# Learned estimates of DFT results

an ML model of a dielectric-dependent hybrid+SOC gives the NaNbO3/Ag0.5K0.5NbO3 heterojunction, pseudomorphic on KTaO3(001) (remark: this method failed a lab check) a conduction band offset of K0.5Ag0.5NbO3 with respect to NaNbO3 of -0.19 eV. ML-r2SCAN+rVV10 gives HgBe2Te3 (mercury beryllium telluride) (Fdd2) an incompressibility of 55 GPa. ML-r2SCAN with HSE06's shift predicts that a-Te-Sb-Zn (21 at.% Sb and 4 at.% Zn, balance Te) (remark: a learned potential made the glass; this method failed a lab check) has an estimated optical band gap (Tauc) of 0.55 eV. ML-HSE predicts that Er12Si5S28 (P1) has an optical permittivity ε_opt of 6.24. an ML model of the study of adsorption in HSE06 (starting from r2SCAN+rVV10's structures) gives the (001) surface plane of MgAuZn intermetallic (Cmcm) an energy of adsorption of CO from the Heyd–Scuseria–Ernzerhof (HSE06) functional of -0.30 eV. ML-HSE06+D3 gives Bi2CuFeS6 (bismuth copper iron sulfide) (P-1) an estimated band-gap energy of 0.36 eV. ML-r2SCAN with hybrid band edges predicts that amorphous La0.7Al0.3O1.5 on monolayer MoSe2 (remark: a learned potential made the glass; this method failed a lab check) has a conduction band offset (La0.7Al0.3O1.5 minus MoSe2) of 3.25 eV. ML-r²SCAN predicts that UFeZn2 intermetallic (P2_1/m) has a G-modulus of 43.2 GPa. ML-r2SCAN+rVV10 predicts that monolayer InSe on Pb(111) has an ideal work of separation (unrelaxed) of 0.35 J m-2. ML-r²SCAN predicts that the (221) surface of Zn3Mg2S5 (C2) has an E_surf of 0.58 J m-2. ML-r²SCAN predicts that the (01-12) surface plane of GdW(PO4)3 (R-3) has a valence band maximum below the vacuum level of 8.08 eV. an ML model of the study of a defect (r2SCAN, against HSE06's band edges, with one trapped carrier's self-interaction removed) predicts that Si on Ga's site in CsGaTiO4 (Cm) (remark: further charges may be stable) has a defect formation energy (DFE) with EF at the center of the band gap, under defect-favoring growth conditions of -0.68 eV. ML-r²SCAN gives Zn23N14O2 (P1) an estimated band-gap energy of 0.06 eV. an ML model of a dielectric-dependent hybrid+SOC gives the β-Al0.75In0.5Ga0.75O3/β-Al0.25In0.5Ga1.25O3 heterojunction, pseudomorphic on β-AlIn0.25Ga0.75O3(001) (remark: this method failed a lab check) a conduction band offset of β-Al0.25In0.5Ga1.25O3 with respect to β-Al0.75In0.5Ga0.75O3 of -0.22 eV. ML-r²SCAN gives TaPt2 on Si(111) a specific interface energy γi of 0.11 J m-2. ML-r²SCAN gives MgCuIn intermetallic (P-62m) a ΔEf of -0.10 eV/atom.